Estimates, from a fitted model

For each compound: ML-estimated highest phonon frequency [cm-1]; ML-estimated Debye temperature θ_D [K]; ML-estimated thermal conductivity [W/mK]
Cs3VSe4 is 366, 120, 0.61
Li2NiC2 is 1711, 450, 13.7
cubic Cr0.9Cu0.1 (Im-3m, #229) is 322, 540, 10.4
HgV2O5 is 997, 290, 2.10
PPdO2 is 1080, 270, 5.8
V2C3O2 is 1178, 650, 10.8
HoN5W2 is 990, 400, 5.7
ZrFe2CO7 is 1307, 490, 4.76
K2MgSiO4 is 954, 450, 2.11
trigonal AlSF (P3m1, #156) is 570, 520, 6.2
Lu0.6Bi1.4O3 is 658, 270, 1.50
ScNi2SbS6 is 393, 310, 1.90
MnCdAg2O4 is 629, 270, 2.11
Ta2Mn4Se9 is 255, 200, 1.83
NdMgCo2SnF7 is 567, 350, 1.44
Cs5TiF9 is 494, 180, 0.73